Values estimated by a neural network for real and hypothetical materials

| Crystal | Space group | System | Functional | Formation energy before relaxation [eV] |
|---|---|---|---|---|
| monoclinic CaCu₂ZrO₄ | P2/c | V_O⁰, O-rich conditions | ML-DFT-r2SCAN | 5.8 |
| rhombohedral Co₃RuPd₂ | R3m | V_Ru⁰, Ru-rich conditions | ML-DFT-r2SCAN | 1.41 |
| tetragonal GeHfO₃ | P4mm | V_O⁰, O-rich conditions | ML-DFT-r2SCAN | 5.8 |
| Sr3Sn2Ge4 | C2/m | neutral Sr vacancy, Sr-rich | ML-DFT-r2SCAN | 2.90 |